Estimates, from a fitted model

# ML-estimated band-gap energy [electron volts]; ML-estimated Debye temperature [K]; ML-estimated volume per atom [Å³]; ML-estimated high-frequency relative permittivity
BaLa₅NaO₉ | 4.86 355 16.4 4.2
AlBe₂I₇ | 4.37 128 37 3.9
Ga₄SiSn₄ | 0.64 250 24 24
Hg₇.₅As₃.₉P₀.₁Cl₆ | 1.81 136 26 6.7
CuGa₀.₆₂In₀.₃₈Te₂ | 1.16 213 28 10
BaZrS₀.₇₁Se₂.₂₉ | 1.38 232 27 8
Y₀.₉₉Tb₀.₀₁H₃ (P3̄c1, #165) | 2.64 507 9.6 6.8
Ag₂Mg₃Se₁₆Tm₆Yb₂ | 1.55 215 25 6.5
GeS₆Se₂ | 2.36 182 26 5.5
Zr₁.₈₆Sb₀.₄Cu₀.₆S₄ | 1.10 300 21 9
C₆Cs₂IrKN₆ | 6.37 171 22 2.5
NH₄.₆Cs₀.₄F₂ | 7.66 263 10.3 2.0
As₂CaSi | 1.53 274 23 9
Ag₄Cu₃S₁₄Te₃ | 1.55 208 22 8
Ge₂Ru (Pnnm, #58) | 0.43 447 15.4 24
Ba₂MnO₆Pd | 1.57 354 13.7 5.6
K6PS5Cl | 3.35 213 29 3.1
Br₃H₂O₉Rb | 5.15 228 14.9 3.0
As₃Co₃LaO₁₂ | 3.11 420 12.5 3.5
CdIn4As4S (R3m) | 0.58 227 27 11
KAl₀.₁₄Te₁.₈₆O₆ | 1.82 363 14.5 4.3
FLuO | 7.20 380 12.6 3.2
I₂O₂Zn₃ | 3.81 190 23 4.0
In₃PbSe₅ | 1.53 175 28 9
AlF₆Y | 11.22 474 14.9 1.9
NaEuH2S2O9 | 2.96 360 11.6 2.7
Cd0.52Zn0.48S | 2.87 265 22 5.1
Cl₂HgK₂N₂O₁₂ | 4.72 214 15.0 2.6
Cd₃LiP₃Sr | 1.30 299 22 10
Sn₀.₉₃La₀.₀₇O₂ | 3.99 515 12.1 4.0
CuO₃SrY | 3.38 356 16.1 4.0
Se₄Y₂Zn | 1.81 239 26 6.0